Task: estimate the ML-r²SCAN+rVV10 result for orthorhombic Ti6Ge5 (010) on top of SiC (111)B [F-43m] (remark: this method failed a lab check).
Answer: work of separation 3.8 J m⁻²

Q: What does ML-r²SCAN+rVV10 give for rhombohedral La4Ti3O12 (10-14) on top of tetragonal SrWO4 (101) (remark: this method failed a lab check)?
A: The work of separation is 1.2 J m⁻².

Q: What does ML-r²SCAN+rVV10 give for trigonal PtSe2 (0001) on top of hexagonal CdSe (11-20) (remark: this method failed a lab check)?
A: The work of separation is 0.3 J m⁻².

Q: What does ML-r²SCAN+rVV10 give for fcc Al (111) on top of tetragonal KN3 (100) (remark: this method failed a lab check)?
A: The work of separation is 0.3 J m⁻².

Task: estimate the ML-r²SCAN+rVV10 result for orthorhombic AlInN2 (100) [wurtzite (11-20)] on top of hexagonal BN (0001) (remark: this method failed a lab check).
Answer: work of separation 0.4 J m⁻²

Q: What does ML-r²SCAN+rVV10 give for Pm-3m FeCo(110) on P63mc BeO(11-20) (remark: this method failed a lab check)?
A: The work of separation is 1.0 J m⁻².

Q: What does ML-r²SCAN+rVV10 give for cubic Ar (100) on top of cubic CdTe (111)B (remark: this method failed a lab check)?
A: The work of separation is 0.1 J m⁻².

Task: estimate the ML-r²SCAN+rVV10 result for cubic SiGe (110) on top of L-Mg2NF (001) (remark: this method failed a lab check).
Answer: work of separation 1.0 J m⁻²